{"formula": "P21/c As2Se3(010) on I4/mcm BaTe2(101)", "xc": "ML-r2SCAN+rVV10 with HSE06 band edges", "barrier height for electrons going from the substrate to the film [eV]": -0.11}